# Output of a DFT surrogate (not first-principles results)

| formula | space group | method | remark | result |
|---|---|---|---|---|
| Tl2PbThSe4 | P2/m | ML-r²SCAN+rVV10 | - | valence-band hole effective mass 0.33 m_e |
| W(110) (Im-3m)/orthorhombic CdP2(100) stack | - | ML-r²SCAN+rVV10 | this method failed a lab check | interfacial work of separation 2.38 J m-2 |
| In0.125Ga0.875As0.8125P0.1875/MgSe interface (substrate: GaAs(001)) | - | ML-HSE06 with spin–orbit coupling | this method failed a lab check | E_c(MgSe) - E_c(In0.125Ga0.875As0.8125P0.1875) 0.45 eV |
| InAlAs2(001) covered by YZn12 | - | ML-r2SCAN | - | energy per unit interface area 0.55 J m-2 |
| hexagonal WN(10-10)/hexagonal BeO(10-10) stack | - | ML-r²SCAN+rVV10 with HSE06 band edges | this method failed a lab check | n-type barrier height 5.48 eV |
| IrAl6Ge2 | No. 87 | ML-r2SCAN | - | electron-phonon resistivity at 300 K 24.4 uOhm cm |
| non-crystalline silicon lanthanum boron oxide (Si0.74La0.14B0.12O1.87) | - | ML-r2SCAN | a learned potential made the glass | static dielectric constant ε_0 5.95 |
| AgNi2GaO4 | No. 121 | ML-HSE06 with spin–orbit coupling | - | electron effective mass 0.37 m_e |